README: all listed values are machine-learned estimates of what the stated method would give and should not be cited as calculations or measurements. Some random noise has been added.

In this work, the interface segregation energy (lowest-energy interface site minus semiconductor bulk site) for the Cl interstitial at the Si(001) face beneath a layer of Co (hcp) (remark: an idealized interface) at the estimated r2SCAN level is about -3.3 eV.
For one P atom in place of a host Ge atom at the junction of Re and Ge(110) (remark: an idealized interface), estimated r2SCAN gives the best-site segregation energy (interface minus semiconductor interior) as about -1.81 eV.
Evaluating the segregation energy (energy change on moving the dopant from inside the semiconductor to its most stable interface site) for an extra vanadium atom between lattice sites at the interface of VSi2 on Ge(110) (remark: an idealized interface) with estimated r2SCAN gives about -3.5 eV.
Evaluating the best-site segregation energy for CuAl2 on Si(001) with a single Te atom replacing Si at the interface (remark: an idealized interface) with estimated r2SCAN gives about -2.27 eV.
With exchange and correlation described by estimated r2SCAN, the dopant segregation energy for Na at an interstitial site placed at the NiGa (CsCl type)-on-Si(001) interface (remark: an idealized interface) is -1.45 eV.
When one C atom in place of a host Ge atom at the boundary between Ge(110) and a film of HfSi2 (C49) (remark: an idealized interface) is treated with estimated r2SCAN, the interfacial segregation energy is -0.99 eV.
Evaluating the dopant segregation energy for an interstitial Ag atom at the buried interface of amorphous SiO2-covered Si(001) (remark: an idealized interface; a learned potential made the glass) with estimated r2SCAN gives -1.02 eV.
